Please note that all values here are machine-learned estimates of the indicated method's results, not actual calculations or measurements. Some random noise has been added.

For a system consisting of a hydrogen interstitial defect complexed with silicon replacing oxygen in cubic yttrium oxide (Ia-3), the ML-predicted HSE E_bind (positive means attraction) for neutral defects is about 3.8 eV.
This section concerns an extra Cr atom between lattice sites located at the SiGe(001)/amorphous Ti0.6Zn0.4O1.6 boundary (remark: an idealized interface; a learned potential made the glass), whose solute segregation energy (energy with the dopant at its preferred interface site less that with it in the semiconductor) in ML-predicted r²SCAN is -0.89 eV.
The ML-predicted HSE number for the binding energy Eb (positive means attraction) for neutral defects of O on As's site next to Sc on Ga's site in zinc-blende GaAs (F-43m) is about 1.24 eV.
For a phosphorus substitutional on oxygen next to zinc in an interstitial position (P_O–Zn_i) in fluorite cerium dioxide, we find the ML-predicted HSE association energy for neutral pair from neutral constituents (> 0 is attractive) to be 2.5 eV.
For a pair made of the C interstitial and substitutional Ba in diamond cubic Si, the Eb (isolated defects minus complex) for neutral pair from neutral constituents expected from ML-predicted HSE is about 1.79 eV.
[ML-predicted HSE] The E_bind for neutral pair from neutral constituents (isolated defects minus complex) for a vacancy of O next to Mg on Ce's site in ceria (CeO2) (Fm-3m) is 2.8 eV.
For the C adatom with substitutional La on the Te site as its nearest neighbour in 1L-MoTe2, the neutral-pair binding energy (positive when the pair is more stable than its separate neutral parts) at the ML-predicted HSE level of theory is 1.4 eV.
The short answer is that the ML-predicted HSE pairing energy (positive if bound) for neutral pair from neutral constituents for Zn on Si's site next to interstitial Ta in HfSiO4 (I41/amd) is about 8.95 eV.
Our ML-predicted HSE estimate of the binding energy (positive if they attract) (between neutral defects) for a zinc vacancy defect neighboring interstitial zirconium (Vac(Zn)–Zr(i)) in zinc oxide is 7.5 eV.
For a vanadium-for-Zn substitution next to Ti at an interstitial site in ZnTe, the Eb (isolated defects minus complex) for neutral defects at the ML-predicted HSE level of theory is 1.8 eV.
Here the E_bind for neutral pair from neutral constituents (positive = bound) for substitutional Ru neighboring Sc at an interstitial site (Ru_{Si}–Scᵢ) in Si-I is given by ML-predicted HSE as 1.67 eV.
Estimated relaxed work of separation (impurity left on the energetically preferred surface) for ZrO2(101) (tetragonal zirconia structure) covered first with F impurities at 7.3e14 cm⁻² and then with Mo(110) (remark: not checked against measurements) (ML-predicted r²SCAN): about 1.35 J/m^2.
ML-predicted r²SCAN puts the film-substrate work of separation (including relaxation, with the impurity remaining on the surface where it is more stable) for a layer of Pd(001) on a substrate of HfO2(111) (baddeleyite structure) with F at 0.42 monolayer coverage sandwiched between them (remark: not checked against measurements) at about 1.2 J/m^2.
For scandium at an interstitial site complexed with a boron substitutional on germanium in zincblende SiGe (No. 216, chemically ordered alloy), the E_bind (isolated defects minus complex) for neutral defects expected from ML-predicted HSE is 1.8 eV.
